These calculated values have been blurred a little, so none is exact

HfSiO4 [I41/amd], Ti on Hf's site by approximate hybrid DFT (HSE06) → (0/−1) defect level above the top of the valence band 3.82 eV
monoclinic HfO2 [P21/c], Sn_Hf-Ba_Hf associate by approximate hybrid DFT (HSE06) (remark: the host may rearrange around Ba_Hf–Sn_Hf(+1); a lower state of Ba_Hf–Sn_Hf(+1) may be missing; the host may rearrange around Ba_Hf–Sn_Hf(0)) → (+1/0) defect level below the bottom of the conduction band 4.86 eV
monoclinic ZrO2 [P21/c], Si on Zr's site next to Si on Zr's site by approximate hybrid DFT (HSE06) → binding energy of the complex for (Si_Zr-Si_Zr) (q = +1) formed from Si_Zr (q = 0) + Si_Zr (q = +1) (isolated defects minus complex) 0.48 eV
quartz (SiO2) [P3221], V_Si-Sn_Si associate by approximate hybrid DFT (HSE06) (remark: Sn_Si–v_Si(0) may not be converged; Sn_Si–v_Si can rearrange into a lower defect) → binding energy of the complex for (Sn_Si-V_Si) (q = 0) formed from Sn_Si (q = 0) + V_Si (q = 0) (isolated defects minus complex) 1.75 eV